Surrogate-model predictions

With surrogate r²SCAN+rVV10, we obtain for a NiAl (110) coating on AlF3 (11−20) (remark: this method failed a lab check: a work of adhesion's change between two substrates) an ideal work of separation of 0.5 J m-2.
With surrogate r²SCAN+rVV10, we obtain for cubic Ag3PO4 (100) on a cubic ZnGa2O4 (100) substrate an ideal work of separation of 1.6 J m-2.
Calculations on cubic AlSb (111)B on an orthorhombic LaAsTe (001) substrate with surrogate r²SCAN+rVV10 yield an ideal work of separation of 1.2 J m-2.
Calculations on Zr(0001) on TaN-ended Ta2N(−12−11) (ε-Fe2N structure) with surrogate r²SCAN+rVV10 (remark: this method has passed no lab check, and failed one on pairs that react) yield an ideal work of separation of 4.4 J m-2.
With surrogate r²SCAN+rVV10, we obtain for cubic CoS2 (100) on a hexagonal InN (10-10) substrate (remark: this method failed a lab check: work of separation) an ideal work of separation of 1.2 J m-2.
With surrogate r²SCAN+rVV10, we obtain for orthorhombic AlInN2 (010) [wurtzite (10-10)] on a tetragonal SrZnF4 (001) substrate an ideal work of separation of 1.3 J m-2.
With surrogate r²SCAN+rVV10, we obtain for orthorhombic TaNi3 (001) on a hexagonal Zr2InN (0001) substrate an ideal work of separation of 4.7 J m-2.
With surrogate r²SCAN+rVV10, we obtain for Pnma Cr3C2(001) on Cmc21 MoP2(111) an ideal work of separation of 3.8 J m-2.
With surrogate r²SCAN+rVV10, we obtain for P63/mmc Ru(0001) on Cmcm YSi(010) an ideal work of separation of 3 J m-2.
With surrogate r²SCAN+rVV10, we obtain for orthorhombic TiGe2 (010) on a rhombohedral Ba3V2O8 (0001) substrate (remark: this method failed a lab check: work of separation) an ideal work of separation of 0.4 J m-2.
Calculations on an Au (001) coating on CoSi (001) with surrogate r²SCAN+rVV10 (remark: this method has passed no lab check, and failed one on pairs that react) yield an ideal work of separation of 2.5 J m-2.
With surrogate r²SCAN+rVV10, we obtain for tetragonal Mo5Ge3 (110) on a monoclinic NbAs2 (20-1) substrate an ideal work of separation of 2.8 J m-2.
With surrogate r²SCAN+rVV10, we obtain for cubic La (111) on a cubic LaMg (111) substrate an ideal work of separation of 1.7 J m-2.
With surrogate r²SCAN+rVV10, we obtain for orthorhombic Ba3P4 (100) on a tetragonal PbTiO3 (100) substrate an ideal work of separation of 0.9 J m-2.
With surrogate r²SCAN+rVV10, we obtain for tetragonal AgInS2 (110) on a cubic Cu3TaSe4 (110) substrate an ideal work of separation of 0.7 J m-2.
Calculations on cubic V3Sn (111) on a trigonal Ge2As2Te5 (0001) substrate with surrogate r²SCAN+rVV10 (remark: this method failed a lab check: work of separation) yield an ideal work of separation of 2.5 J m-2.
With surrogate r²SCAN+rVV10, we obtain for Fm-3m ScS(100) on I4/mmm Mn3Ga(001) an ideal work of separation of 2.2 J m-2.
With surrogate r²SCAN+rVV10, we obtain for trigonal SiO2 (10-11) on a rhombohedral LiCoO2 (0001) substrate an ideal work of separation of 1.2 J m-2.
Calculations on cubic YbHg (111) on a cubic PrH2 (111) substrate with surrogate r²SCAN+rVV10 yield an ideal work of separation of 1.3 J m-2.
With surrogate r²SCAN+rVV10, we obtain for hexagonal Mg (10-10) on a cubic LaRh2 (100) substrate an ideal work of separation of 2.5 J m-2.
With surrogate r²SCAN+rVV10, we obtain for Pm-3m Ni3Si(110) on R-3c GaF3(01-12) (remark: this method failed a lab check: work of separation) an ideal work of separation of 1 J m-2.
Calculations on hexagonal PtSn (10-10) on an orthorhombic LaScO3 (100) substrate with surrogate r²SCAN+rVV10 (remark: this method failed a lab check: work of separation) yield an ideal work of separation of 1.1 J m-2.
Calculations on cubic PrPt2 (110) on a cubic La2O3 (110) substrate with surrogate r²SCAN+rVV10 (remark: this method failed a lab check: work of separation) yield an ideal work of separation of 1.7 J m-2.
Calculations on tetragonal Ti5Si4 (001) on a cubic V (110) substrate with surrogate r²SCAN+rVV10 yield an ideal work of separation of 4 J m-2.